Estimated by a model fitted to DFT

Compound	Symmetry	Case	Functional	Result
wurtzite ZnO	-	K on Zn's site next to Mg on Zn's site	ML-predicted HSE06	stabilization energy of the pair in K_Zn(+1) + Mg_Zn(0) → K_Zn–Mg_Zn(+1) 0.16 eV
HfZrO4	Pc	interstitial O in the first coordination shell of K on the Hf sublattice, an ordered alloy	surrogate HSE06	complex binding energy, K_Hf(0) + O_i(+2) → K_Hf–O_i(+2) 1.46 eV